Surrogate-model predictions

At the ML-estimated HSE06 level, a single F interstitial and substitutional Se on the O site side by side in monoclinic HfO2 (space group P21/c) shows an energy lowering upon pairing, Se_O(+4) + F_i(+1) → Se_O–F_i(+5) of 2.52 eV.